Predictions of a model fitted to DFT for possibly hypothetical materials (not first-principles results):

Ti₂VZnN (P4/mmm)
functional: ML-r²SCAN
energy of formation: -0.88 eV/atom